formula & space group & case & method & result \\
\hline
sillenite Bi$_{12}$ZrO$_{20}$ & - & - & ML-r²SCANh, of the electrons alone, at long wavelengths & birefringence 0.001 \\
La2Sc3PS10 & P-4m2 & at 300 K & ML-r²SCAN+rVV10 & isochoric heat capacity 1.70 MJ/(m³ K) \\
orthorhombic Au$_{3}$Ta$_{13}$ & Amm2 & - & ML-r2SCAN & colour CIELAB (L*) 80.7 \\
C16H14F2OMo & P21 & - & ML-r²SCAN+rVV10 & distance to the next conduction band 0.00 eV \\
CsKGdInO4 & Cmcm, No. 63 & - & ML-r2SCAN & Young's modulus 82 GPa \\
ZrAlAs & R-3m & - & ML-r2SCAN & states at the Fermi level 0.339 per eV per atom \\
cubic SnGaInMg & F$\bar{4}$3m & - & ML-r2SCAN & absorption of a small sphere in water (700 to 1350 nm) 0.88 μm²/μm³ \\
BaSr5Pt3 & Cmcm & - & ML-r2SCAN & cohesive energy 3.81 eV/atom \\